Estimates, from a fitted model

Columns: ML-estimated polycrystalline shear modulus [GPa]; ML-estimated thermal conductivity k [W m⁻¹ K⁻¹]; ML-estimated highest phonon frequency [THz]
Ba1.84Sn0.16ZrF8 is 24.2 1.3 17.2
Al1.4Pt2.6 is 74 13 9.81
MgAs2Ge is 27.4 8 9.38
LuCu4Bi6Rh3 is 29.0 9 6.87
SrDy2Cr2O7 is 98 2.5 21.5
TiCuO3 is 51 4.1 23.3
K2I3BrO9Cl2 is 9.9 0.70 23.8
Zr4Co5 is 39.9 8 7.74